# Learned estimates of DFT results for possibly hypothetical materials (not calculations)

Within ML-DFT-r2SCAN, the Ba-Pd-Pt compound Ba3Pd2Pt7 (R-3m, no. 166) is found to have a N(E_F) of 0.521 per eV per atom.

Ge3H4Cl2CuP2S (P21/c, no. 14) was studied in ML-r2SCAN+rVV10, where its E(VB) − E(VB−1) in the spin channel of the valence-band maximum equals 0.003 eV.

Mo(110) on In2O3(0001) (corundum structure) was studied in ML-r2SCAN+rVV10, where its interfacial distance equals 1.88 Å.

Within ML-DFT-r2SCAN, TiRh5S8 (titanium rhodium sulfide) (F-43m, no. 216) is found to have a N(E_F) of 0.476 per eV per atom.